Neural-network predictions for real and hypothetical materials

ML-DFT-r2SCAN run on K5LiZr2O7 (P21/c) finished: hole mass = 12.4 mₑ
ML-r²SCAN+rVV10 run on orthorhombic ScOI (No. 59) finished: hole mass = 0.76 mₑ
ML-DFT-r2SCAN run on monoclinic AlSi₃N₅ (No. 11) finished: hole mass = 1.88 mₑ
ML-r²SCAN+rVV10 run on Cs4Ga2S5 (P-1) finished: hole mass = 9.2 mₑ
ML-r²SCAN+rVV10 run on orthorhombic Zn₃Ti₂O₇ (No. 36) finished: hole mass = 3.11 mₑ
ML-r²SCAN+U run on orthorhombic CoPO₄ (No. 33) finished: hole mass = 10.8 mₑ
ML-r²SCAN+U run on monoclinic Ca₃MnP₁₆O₄₄ (No. 14) finished: hole mass = 42 mₑ
ML-r²SCAN+rVV10 run on triclinic Hg₁₁Sb₃Au₂Br₁₅ (No. 1) finished: hole mass = 1.56 mₑ
ML-DFT-r2SCAN run on orthorhombic MgCd(AsO₄)(OH) (No. 19) finished: hole mass = 4.5 mₑ
ML-r²SCAN+U run on trigonal CoPtGa₂O₆ (No. 162) finished: hole mass = 4.5 mₑ
ML-DFT-r2SCAN run on monoclinic Sr₅SnNb₃₆O₉₆ (No. 6) finished: hole mass = 9.9 mₑ
ML-r²SCAN+U run on CaAl2O(BO3)2 (R32) finished: hole mass = 9.4 mₑ
ML-r²SCAN+rVV10 run on rhombohedral Rb₃K₃PbBr₈ (No. 166) finished: hole mass = 7.8 mₑ
ML-DFT-r2SCAN run on Cs2PdSO6 (P-3m1) finished: hole mass = 6.4 mₑ
ML-DFT-r2SCAN run on orthorhombic K₂La(ClO₃)₅·2H₂O (No. 43) finished: hole mass = 20.2 mₑ
ML-DFT-r2SCAN run on monoclinic ScNbF₅ (No. 15) finished: hole mass = 9.1 mₑ